orthorhombic Ca2ScIn2 (space group Pnma, No. 62) by ML-r²SCAN → plasma frequency 1.84 eV
non-crystalline silicon magnesium scandium oxide (Mg/(Si+Mg+Sc) = 0.3, Sc/(Si+Mg+Sc) = 0.23) by an ML model of a learned potential → density 2.83 g/cm³
Cu/BAs(110) Schottky junction by ML-r²SCAN → interface energy 1.52 J/m²
R3m InSe(0001) deposited on I4/mmm Sr2TiO4(001) by ML-r²SCAN+rVV10 (remark: this method failed a lab check) → work of separation 0.32 J/m²
non-crystalline boron hafnium germanium phosphorus oxide (Hf/(B+Hf+Ge+P) = 0.23, Ge/(B+Hf+Ge+P) = 0.06, P/(B+Hf+Ge+P) = 0.03) by ML-r²SCAN+rVV10 (remark: a learned potential made the glass) → formation energy -2.77 eV/atom
C12H16BN6NaS3 (space group P-1) by ML-r²SCAN → mean lattice thermal conductivity with one isotope of each element at 300 K by the Boltzmann equation in r2SCAN 0.93 W/(m K)
tetragonal Zr2Sb (space group I4/mmm, No. 139), (116) surface by ML-GGA-PBEsol → surface energy 1.50 J/m²
Os(0001) on top of CoSi2(110) (fluorite structure) by ML-r²SCAN+rVV10 (remark: this method failed a lab check) → work of separation 4.78 J/m²